These calculated values have been blurred a little, so none is exact

approximate HSE06 predicts that C occupying one O site with Si substituting for Hf as its nearest neighbour in ferroelectric orthorhombic HfO2 (remark: the host may rearrange around C_O–Si_Hf(+6); C_O–Si_Hf(+6) may not be converged; the host may rearrange around C_O(+6); C_O(+6) may not be converged) has an association energy for C_O(+6) + Si_Hf(0) → C_O–Si_Hf(+6) of 1.77 eV.